Within ML-r2SCAN+rVV10, BaGeAuP (space group P4/nmm, #129) is found to have an ωp of 3.95 eV.
Ru5B2 (space group P63/mmc, #194) was studied in ML-DFT (r2SCAN), where its plasma energy ħω_p (r2SCAN) equals 3.72 eV.
Within ML-DFT (r2SCAN), Al3GaCo6Si2 (space group P4/mmm, #123) is found to have an ωp of 4.76 eV.
half-Heusler LaAuPb was studied in ML-DFT (r2SCAN), where its ωp equals 0.48 eV.